Machine-learning estimates, not calculations

[estimated r²SCAN+rVV10] PbSe(100) deposited on cubic C(111): W_sep = 2.34 J m-2
[estimated r²SCAN+rVV10] Sb(0001) deposited on Er₂O₂Se(011̄1) (remark: this method failed a lab check: work of separation): W_sep = 0.27 J m-2
[estimated r²SCAN+rVV10] LaMg₂(111) deposited on PtSi(100): W_sep = 3.17 J m-2
[estimated r²SCAN+rVV10] Os(0001) on Al-ended Nb2AlC(0001) (211 MAX structure) (remark: this method has passed no lab check, and failed one on pairs that react): W_sep = 4.75 J m-2